Predictions of a model fitted to DFT for known or invented materials

Task: estimate the ML-r2SCAN with HSE06 band edges result for the VP/AlGaN2(000-1) metal-semiconductor junction (remark: this method failed a lab check).
Answer: barrier height Φ_Bn 1.27 eV